Surrogate-model predictions

Crystal & Symmetry & Case & Method & Result \\
\hline
zinc-blende InP & F-43m & F on P's site next to F on P's site & ML-predicted HSE06 hybrid DFT & binding energy of the complex for F$_\text{P}^{0}$ + F$_\text{P}^{+}$ → (F$_\text{P}$–F$_\text{P}$)$^{+}$ (positive if bound) 1.06 eV \\
4H-SiC & P63mc & Be on Si's site next to Y on Si's site & estimated HSE06 hybrid DFT & binding energy of the complex for Be$_\text{Si}^{2-}$ + Y$_\text{Si}^{-}$ → (Be$_\text{Si}$–Y$_\text{Si}$)$^{3-}$ (positive if bound) -0.65 eV \\
cuprous oxide (Cu$_2$O) & Pn-3m & Ta$_\text{i}$ diffusion, cuprite, q=+3 & ML-r2SCAN meta-GGA & migration barrier 0.84 eV \\
m-zirconia & - & nitrogen in an interstitial position next to a scandium-for-zirconium substitution (N$_\text{i}$–Sc$_\text{Zr}$) & ML-estimated HSE06 hybrid DFT & binding energy of the complex for Sc$_\text{Zr}^{-}$ + N$_\text{i}^{2+}$ → (Sc$_\text{Zr}$–N$_\text{i}$)$^{+}$ (positive if bound) 0.79 eV \\